Learned estimates of DFT results

With ML-r2SCAN+rVV10, we obtain for triclinic C14H18F6Te2O2 in No. 2 a stiffness matrix element C13 of 8 GPa. Calculations on monoclinic SrMo2O7 in No. 4 with ML-r2SCAN meta-GGA yield a valence-band separation Ev1 − Ev2 of 0.001 eV. With ML-r2SCAN+rVV10 with HSE06 band edges, we obtain for PtP2(100) on top of InGaP2(001) [zincblende (100)] a conduction band offset ΔEc (positive if lower in InGaP2) of 0.18 eV. Calculations on Ga_S in monoclinic Ga4SnS7 in No. 7 (growth conditions giving the lowest defect formation energy) with ML-r2SCAN+rVV10 with HSE06 band edges (remark: further charges may be stable) yield a defect formation energy of the 0 charge state for EF at the valence band edge of 2.45 eV. Calculations on triclinic LiLa2CrO6 in No. 2 with ML-r2SCAN+U yield an energy of the next same-spin conduction band above the lowest conduction band of 0.12 eV. Calculations on orthorhombic Sr6Au5Ga in No. 65 with ML-r2SCAN meta-GGA yield a heat of formation with spin-orbit effects included of -0.70 eV atom⁻¹. With ML-r2SCAN+U+rVV10, we obtain for trigonal Cs3PbMn2Br9 in No. 164 an electron density-of-states effective mass of 0.77 m_e. Calculations on triclinic Sr2Ag4Zn3Ga in No. 2 with ML-r2SCAN meta-GGA yield a perceptual lightness L* of 89.6.